Estimates for ideal, clean interfaces

Q: What does ML-estimated r2SCAN+rVV10 give for I4/mmm Ba3In2O6(001) on I41/amd TbPO4(110)?
A: The interfacial work of separation is 0.75 J/m^2.

Q: What does ML-estimated r2SCAN+rVV10 give for β-W (100) with a tetragonal Cr5B3 (001) overlayer?
A: The interfacial work of separation is 6.47 J/m^2.

Q: What does ML-estimated r2SCAN+rVV10 give for Fd-3m LaRh2(110) on Fm-3m Al(110)?
A: The interfacial work of separation is 3.68 J/m^2.

Task: estimate the ML-estimated r2SCAN+rVV10 result for P21/m TiS3(001) on P21/c HfO2(10-1).
Answer: interfacial work of separation 0.5 J/m^2

Q: What does ML-estimated r2SCAN+rVV10 give for P-3m1 CaZn2As2(0001) on P21/m ZrS3(001)?
A: The interfacial work of separation is 0.43 J/m^2.

Q: What does ML-estimated r2SCAN+rVV10 give for L-Mg2NF (101) with a B27-TiB (101) overlayer (remark: this method failed a lab check: work of separation)?
A: The interfacial work of separation is 1.97 J/m^2.

Q: What does ML-estimated r2SCAN+rVV10 give for tetragonal InGaSb2 (100) [zincblende (110)] with a bcc Mo (110) overlayer (remark: this method failed a lab check: work of separation)?
A: The interfacial work of separation is 2.55 J/m^2.

Task: estimate the ML-estimated r2SCAN+rVV10 result for hexagonal Dy (10-10) with a δ-Ni2Si (100) overlayer.
Answer: interfacial work of separation 3.68 J/m^2

Q: What does ML-estimated r2SCAN+rVV10 give for cubic YH2 (110) with a bcc Mo (110) overlayer?
A: The interfacial work of separation is 2.26 J/m^2.

Q: What does ML-estimated r2SCAN+rVV10 give for P6/mmm LaGa2(10-12) on Fm-3m Ir(100)?
A: The interfacial work of separation is 4.04 J/m^2.

Q: What does ML-estimated r2SCAN+rVV10 give for B2 HoRh (111) with a pyrite-type PdAs2 (111) overlayer?
A: The interfacial work of separation is 3.4 J/m^2.

Task: estimate the ML-estimated r2SCAN+rVV10 result for hexagonal TiB2 (10-12) with an orthorhombic YSi (010) overlayer.
Answer: interfacial work of separation 2.39 J/m^2